Estimates for ideal, clean interfaces

Formula & Theory & Work of separation per unit area [J m-2] \\
\hline
I4/mmm NbGa3(101) on Im-3m Li(100) & estimated r2SCAN+rVV10 & 2.31 \\
P63/mmc Hf2S(0001) on Fm-3m Al(110) & estimated r2SCAN+rVV10 & 3.32 \\